These calculated values have been blurred a little, so none is exact

We ran approximate HSE06 on an interstitial H atom paired with the Si vacancy at nearest-neighbour distance in zinc-blende SiGe (F-43m) (an ordered alloy) and found that its transition level above valence band (-2/-3) is 0.84 eV.
We ran approximate HSE06 on N occupying one S site and Mo substituting for W on neighbouring sites in bulk 2H-WS2 and found that its transition level above valence band (0/-1) is 0.34 eV.
When substitutional F on the O site with N at a site normally held by O as its nearest neighbour in beta-Ga2O3 is calculated with approximate HSE06 (remark: F_O–N_O(+4) may not be converged), the position of the +4/+2 level above the VBM is 0.72 eV.
When F on O's site next to Hf on Si's site in alpha-quartz SiO2 is calculated with approximate HSE06, the location of ε(+1/-1) above the valence band edge is 4.82 eV.
When the Ge_Si-N_i complex in silicon is calculated with approximate HSE06, the transition level for +1/0 relative to the VBM is 1.01 eV.
We ran approximate HSE06 on the V_Zn-H_i pair in InGaZnO4 (P2/m) (an ordered alloy) (remark: the host may rearrange around v_Zn–H_i(+1)) and found that its energy of the +1/-1 transition above the valence band top is 0.77 eV.
We ran approximate HSE06 on Zn substituting for Ga and a vacant Ga site side by side in zinc-blende GaP (remark: Zn_Ga–v_Ga(0) can rearrange into a lower defect; the host may rearrange around Zn_Ga–v_Ga(0); Zn_Ga–v_Ga(-1) can rearrange into a lower defect; the host may rearrange around Zn_Ga–v_Ga(-1); Zn_Ga–v_Ga can rearrange into a lower defect) and found that its 0/-1 level, VBM-referenced is 1.1 eV.
We ran approximate HSE06 on the nearest-neighbour configuration of H at an interstitial site and one Ta atom in place of a host Hf atom in Hf0.5Zr0.5O2 in hafnia's polar orthorhombic form, with Hf and Zr in alternate (001) planes (remark: some electrons of Ta_Hf–H_i(-5) may be the host's own; Ta_Hf–H_i(-5) may not be converged; some electrons of Ta_Hf–H_i(-6) may be the host's own; Ta_Hf–H_i(-6) may not be converged; the host may rearrange around Ta_Hf–H_i(-6)) and found that its transition level above valence band (-5/-6) is 5.07 eV.
When B on C's site next to Mg on C's site in C (Fd-3m) is calculated with approximate HSE06, the ε(+1/0) − E_V is 1.81 eV.
We ran approximate HSE06 on interstitial H in zinc-blende AlAs (F-43m) and found that its E(+1/-1) − E_VBM is 1.01 eV.
We ran approximate HSE06 on Cu on Zn's site next to interstitial Zn in wurtzite ZnO (remark: Cu_Zn–Zn_i(+2) has rearranged away from the named sites) and found that its transition level above valence band (+2/+1) is 1.09 eV.
We ran approximate HSE06 on a complex of a F_O substitution and the lanthanum vacancy in hexagonal La2O3 (remark: F_O–v_La can rearrange into a lower defect) and found that its transition level above valence band (-2/-3) is 5.07 eV.
We ran approximate HSE06 on a vacant O site in quartz-type GeO2 and found that its (+2/0) level measured from the valence band maximum is 2.62 eV.
We ran approximate HSE06 on Al on the Si sublattice paired with a single P atom replacing Si at nearest-neighbour distance in sinoite (Si2N2O) and found that its 0/-2 thermodynamic level (from VBM) is 5.21 eV.